ML-r2SCAN+rVV10 on a learned potential's paths predicts that barium diffusing interstitially in BaCaCe₄ [I4/mcm] (ion charge: 2, path: the easiest) has a migration barrier of 0.18 eV.
ML-r2SCAN on a learned potential's paths gives O migration by the vacancy mechanism in Ra3OsRu2O9 [P-1] (path: the easiest) a migration barrier of 1.64 eV.
ML-HSE06 on a learned potential's paths predicts that oxygen diffusing interstitially in YBeO₃ [Pnma] (ion charge: -2, path: the easiest) has a migration barrier of 0.75 eV.
ML-r2SCAN+rVV10 on a learned potential's paths predicts that Ba migration by the vacancy mechanism in BaBiBTe4 [P-1] (charge: 2, path: the easiest) has a migration barrier of 1.07 eV.
ML-r2SCAN+rVV10 on a learned potential's paths predicts that sulfur diffusing interstitially in tungsten(IV) sulfide (WS₂) [R3m] (path: the easiest) has a migration barrier of 0.08 eV.
ML-HSE06 on a learned potential's paths gives Mg migration by the interstitial mechanism in Mg3CdS4 [P-43m] (charge: 2, path: the easiest) a migration barrier of 1.14 eV.
ML-r2SCAN on a learned potential's paths gives oxygen vacancy diffusion in CsLi₇Hf₂Ge₂O₁₂ [C2/m] (ion charge: -2, path: the easiest) a migration barrier of 0.92 eV.
ML-HSE06 on a learned potential's paths predicts that oxygen vacancy diffusion in DyO₂ [C2/c] (ion charge: -2, path: the easiest) has a migration barrier of 0.94 eV.
ML-r2SCAN+rVV10 on a learned potential's paths gives magnesium vacancy diffusion in MgS₂ [I4/mcm] (ion charge: 2, path: the easiest) a migration barrier of 0.95 eV.
ML-r2SCAN on a learned potential's paths predicts that lithium diffusing interstitially in LiRhS₂ [Fd3̄m] (ion charge: 1, path: the easiest) has a migration barrier of 0.27 eV.
ML-r2SCAN on a learned potential's paths gives Ni migration by the vacancy mechanism in Ni3Sn4 [C2/m] (path: the easiest) a migration barrier of 1.23 eV.
ML-r2SCAN on a learned potential's paths gives lanthanum vacancy diffusion in SrLaCuO₄ [I4mm] (ion charge: 2, path: the easiest) a migration barrier of 2.79 eV.
ML-r2SCAN on a learned potential's paths predicts that rhodium diffusing interstitially in Zr₃Rh₃C [Fd3̄m] (path: the easiest) has a migration barrier of 0.80 eV.
ML-r2SCAN on a learned potential's paths predicts that sodium diffusing interstitially in NaCuS₂ [Cmcm] (ion charge: 3, path: the easiest) has a migration barrier of 0.22 eV.
ML-r2SCAN on a learned potential's paths gives sulfur vacancy diffusion in calcium sulphite (CaSO₃) [I4/mcm] (ion charge: 2, path: the easiest) a migration barrier of 1.43 eV.
ML-r2SCAN+rVV10 on a learned potential's paths predicts that lanthanum vacancy diffusion in LaY₃Te₆ [P2₁/m] (ion charge: 3, path: the easiest) has a migration barrier of 1.52 eV.
ML-HSE06 on a learned potential's paths predicts that titanium diffusing interstitially in barium titanium selenide (BaTiSe₃) [Pnma] (ion charge: 1, path: the easiest) has a migration barrier of 0.96 eV.
ML-r2SCAN+rVV10 on a learned potential's paths gives tantalum diffusing interstitially in Ag₂TaNbTe₅ [P1̄] (path: the easiest) a migration barrier of 0.92 eV.
ML-HSE06 on a learned potential's paths predicts that lithium vacancy diffusion in LiMn₃O₆ [Cm] (ion charge: 3, path: the easiest) has a migration barrier of 0.88 eV.
ML-r2SCAN on a learned potential's paths gives ruthenium vacancy diffusion in ScRuH₃ [Pm3̄m] (path: the easiest) a migration barrier of 2.79 eV.
ML-HSE06 on a learned potential's paths gives neodymium vacancy diffusion in fergusonite-type neodymium orthotantalate (ion charge: 3, path: the easiest) a migration barrier of 2.85 eV.
ML-r2SCAN on a learned potential's paths gives barium vacancy diffusion in BaZn₂As₂ [I4/mmm] (path: the easiest) a migration barrier of 1.47 eV.
ML-r2SCAN on a learned potential's paths predicts that barium vacancy diffusion in BaLu₂O₄ [Cmcm] (ion charge: 2, path: the easiest) has a migration barrier of 0.96 eV.
ML-r2SCAN on a learned potential's paths predicts that scandium diffusing interstitially in ScAs₃S₆ [P6₃] (ion charge: 2, path: the easiest) has a migration barrier of 1.26 eV.
ML-HSE06 on a learned potential's paths gives copper vacancy diffusion in Ta₃Be₂Cu₉Te₅S₉ [P6̄c2] (ion charge: 1, path: the easiest) a migration barrier of 0.80 eV.
ML-r2SCAN on a learned potential's paths gives Y migration by the interstitial mechanism in Y4ScIn2 [R-3m] (path: the easiest) a migration barrier of 0.43 eV.
ML-HSE06 on a learned potential's paths predicts that Be migration by the vacancy mechanism in MgBeS2 [Pmc21] (charge: 2, path: the easiest) has a migration barrier of 1.07 eV.
ML-HSE06 on a learned potential's paths predicts that lanthanum vacancy diffusion in La₂MoO₆ [P2₁/c] (ion charge: 3, path: the easiest) has a migration barrier of 1.38 eV.
ML-r2SCAN on a learned potential's paths gives calcium vacancy diffusion in calcium metavanadate (CaV₂O₆) [C2/m] (ion charge: 2, path: the easiest) a migration barrier of 1.17 eV.
ML-r2SCAN on a learned potential's paths predicts that platinum vacancy diffusion in TaPt₇ [P4/mmm] (path: the easiest) has a migration barrier of 1.37 eV.
ML-r2SCAN on a learned potential's paths predicts that Ga migration by the vacancy mechanism in Ga8Te9Se3 [P21/m] (charge: 1, path: the easiest) has a migration barrier of 1.01 eV.
ML-HSE06 on a learned potential's paths predicts that Li migration by the vacancy mechanism in K2LiP [Cmcm] (charge: 1, path: the easiest) has a migration barrier of 0.71 eV.